Rough figures, taken from calculations and perturbed at random

According to approximate HSE06, the 1NN complex of an empty Ga lattice site with the Ge-on-Ga substitution in monoclinic Ga2O3 (remark: v_Ga can rearrange into a lower defect) has a binding energy in the neutral charge state of 3 eV.
According to approximate r2SCAN, Mn_Ru with a neighbouring V_Ru in Ru (P63/mmc) (hcp) has a migration enthalpy (in all three dimensions) of 2.07 eV.
At the approximate r2SCAN level, La_i in the +3 charge state in C (Fd-3m) (diamond-cubic) (remark: In r2SCAN, with 2 unpaired electrons, a form that isn't compact lies up to 1.6 eV below the one that the barrier counts from) shows an energy barrier for diffusion (excluding formation) (in all three dimensions) of 3.31 eV.
According to approximate HSE06, calcium in place of one aluminum atom next to a Ca_Al substitution in wurtzite AlN has a binding energy with pair and constituents neutral of 0.45 eV.
According to approximate HSE06, Cl on O's site next to a vacancy of Zr in monoclinic ZrO2 (remark: Cl_O–v_Zr can rearrange into a lower defect) has a -1/-3 transition level relative to the CBM (downward) of 3.1 eV.
According to approximate HSE06, the nearest-neighbour pair of substitutional La on the Hf site and the Sr_Hf substitutional defect in monoclinic HfO2 (remark: the host may rearrange around La_Hf–Sr_Hf(0); the host may rearrange around La_Hf–Sr_Hf(-1)) has a 0/-1 thermodynamic level (from VBM) of 0.9 eV.
According to approximate HSE06, the first-neighbour pair formed by Al occupying one Ga site and a single Zn atom replacing Ga in wurtzite GaN (P63mc) has a E(0/-1) − E_VBM of 0.78 eV.
At the approximate HSE06 level, F on C's site next to N on C's site in 4H-SiC shows a thermodynamic 0/-1 level above the valence band of 2.67 eV.
At the approximate r2SCAN level, substitutional N on the Se sublattice diffusing with a Se vacancy carrying total charge -1 in WSe2 (bulk 2H) shows an activation energy for migration (within the (0 0 1) plane) of 3.16 eV.
According to approximate r2SCAN, Na migration by the interstitial mechanism in BAs (F-43m) (zinc-blende, charge +1) has an activation energy for migration (in all three dimensions) of 1.85 eV.
According to approximate r2SCAN, Ag on Ti moving with a neighbouring V_Ti in C54 TiSi2 has a migration enthalpy (along [0 1 1]) of 4.27 eV.
At the approximate HSE06 level, As migration by the interstitial mechanism in Y2O3 (Ia-3) (bixbyite, charge -1) shows a migration energy (in all three dimensions) of 0.67 eV.
According to approximate HSE06, a nearest-neighbor pair of zinc replacing an indium atom and fluorine substituting for oxygen in bixbyite In2O3 has a location of ε(+1/0) above the valence band edge of 0.59 eV.
According to approximate HSE06, La on Ca's site in fluorite CaF2 (remark: the host may rearrange around La_Ca(-1)) has a ε(0/-1) referenced to the valence band edge of 8.44 eV.
According to approximate r2SCAN, the interstitial Al atom in charge state +1 in bulk 2H-MoS2 has a migration barrier (within the (0 0 1) plane) of 1.36 eV.
At the approximate HSE06 level, a complex of a C_N substitution and the N vacancy in h-BN (P63/mmc) shows a pair binding energy at total charge +1 of -0.01 eV.
At the approximate HSE06 level, substitutional Sb on the Si sublattice next to a F_i interstitial in silicon shows a binding energy (positive if they attract) (Sb_Si(+1) + F_i(-1) → Sb_Si–F_i(0)) of 0.71 eV.
At the approximate HSE06 level, the W_Hf substitutional defect and Al at a site normally held by Hf side by side in HfZrO4 (Pc) (an ordered alloy) shows a binding energy associated with Al_Hf(-1) + W_Hf(+1) → Al_Hf–W_Hf(0) of 0.53 eV.
At the approximate HSE06 level, the P_Si-P_Si pair in beta-Si3N4 (P63/m) shows a binding energy (positive if they attract) (P_Si(+1) + P_Si(+1) → P_Si–P_Si(+2)) of -0.74 eV.
At the approximate HSE06 level, the nearest-neighbour pair of Ga at a site normally held by As and one As atom in place of a host Ga atom in zinc-blende GaAs shows a charge-conserving binding energy for As_Ga(+1) + Ga_As(-1) → As_Ga–Ga_As(0) of 1.7 eV.
According to approximate HSE06, the interstitial Ta atom with charge +5 in GeO2 (P42/mnm) (rutile) (remark: r2SCAN's barrier changed by -0.85 eV from the smaller supercell to the larger, so it may not be converged in the cell's size; In r2SCAN a form with the displaced host atom further from the guest, or the host further rearranged, lies up to 0.8 eV below the lowest compact form) has a diffusion barrier (in all three dimensions) of 2 eV.
According to approximate HSE06, boron at a silicon site paired with silicon in place of one hafnium atom in HfSiO4 (I41/amd) has a charge transition level (-2/-3) below the conduction band minimum of 0.76 eV.
At the approximate r2SCAN level, the +3 state of the Al interstitial in α-quartz SiO2 shows a migration barrier (along [0 0 1]) of 0.11 eV.
According to approximate r2SCAN, Ti atom at an interstitial site in charge state +1 in GaSb (zinc-blende, unpaired electrons: 3) (remark: The search reached its limit of time before it had tried every likely hop, so a lower path is likelier than usual) has a long-range migration barrier (in all three dimensions) of 1.07 eV.